crystal; space group; system; functional; remark; result
Al2O3/crystalline WZr interface, interfacial oxygen 2 nm⁻²; -; -; ML-r²SCAN; "a learned potential made the glass; this method failed a lab check"; effective metal work function 3.81 eV
In0.4375Ga0.5625As0.625P0.375/In0.25Ga0.75As0.5625Sb0.4375 heterojunction, (001) orientation, at the in-plane lattice constant of GaAs; -; -; ML-HSE06 with spin–orbit coupling; this method failed a lab check; conduction band discontinuity ΔE_c (positive if higher in In0.25Ga0.75As0.5625Sb0.4375) 0.12 eV
SiN:H glass (56 at.% Si, 37 at.% N and 7 at.% H, mass density 2.243 g cm⁻³); -; -; ML-r²SCAN; a learned potential made the glass; static relative permittivity 10.1
In0.5625Al0.4375As0.3125Sb0.6875/AlAs1−xSbx (x = 0.625) heterojunction, (001) orientation, at the in-plane lattice constant of InAs; -; -; ML-HSE06 with spin–orbit coupling; this method failed a lab check; conduction band discontinuity ΔE_c (positive if higher in AlAs0.375Sb0.625) 0.19 eV
Zn27.7Ti14.9O57.4 glass; -; -; ML-r2SCAN+rVV10; a learned potential made the glass; Young's modulus of elasticity 100 GPa
BaPt3Al2 (201) surface; Cmmm, orthorhombic; -; ML-r2SCAN+rVV10; -; electron work function 3.45 eV
CdGeSbP; Cc, monoclinic; point defect Ge_Cd; ML-HSE; further charges may be stable; (+/0) level relative to the valence band maximum 0.57 eV
GdPdZn2; Cmcm; -; ML-HSE; -; predicted energy gap 0.00 eV
Cu2TiO4 (110) surface; P4_322, tetragonal; -; ML-r2SCAN+U; -; VBM depth below vacuum 5.94 eV
Si24.2Sr8Y7.6O45.2N15.1 glass; -; -; an ML model of a learned potential; -; mass per unit volume 3.56 g/cm^3
Ti2Nb3Cu2; C2/c, monoclinic; -; ML-r²SCAN; -; predicted energy gap 0.00 eV
CoTaO4; C2/m; (001) surface, from the bulk band edges; ML-HSE; -; VBM depth below vacuum 8.08 eV
Al37.2Y2.8O60 glass; -; -; ML-r2SCAN+rVV10; a learned potential made the glass; Young's modulus of elasticity 154 GPa
VNiAu; I4mm, tetragonal; -; ML-PBEsol with spin–orbit coupling; -; electron-phonon resistivity at 300 K 40.0 micro-ohm cm
Zr3PN (130) surface; Cmcm, orthorhombic; -; ML-r2SCAN+rVV10; -; γ_surf 1.78 J/m²
Pb(111) on LiAlO2(100) (γ-LiAlO2 structure); -; -; ML-r2SCAN+rVV10; this method failed a lab check; work of separation W_sep 0.33 J/m²
La5HgSb3; Pm-3m, cubic; -; ML-r²SCAN; -; average linear thermal expansivity at T = 300 K 11.3 10⁻⁶/K
WNiRu; Amm2, orthorhombic; -; ML-r²SCAN; -; intraband plasma frequency 3.34 eV
NaAlBr3; P6_3/mmc, hexagonal; -; ML-r2SCAN+U+rVV10; -; effective mass (holes) 1.70 m_e
Si15.5Y11.4Al10O63.1 glass; -; -; ML-r2SCAN+rVV10; a learned potential made the glass; energy of formation from the elements -3.33 eV per atom
AgHBrO; Cc, monoclinic; -; ML-HSEsol; -; electronic contribution to the dielectric constant 5.14
Nb21.6Al9.7O68.7 glass; -; -; ML-r²SCAN; a learned potential made the glass; static relative permittivity 16.6
SrZnMnSe3; Pnma, orthorhombic; -; ML-r²SCAN; without LO-TO splitting; highest phonon wavenumber at q = 0 (without LO–TO splitting) 248 cm-1
KLa2PSe2; P-3m1; -; ML-r2SCAN+rVV10; -; bulk modulus B 46.5 GPa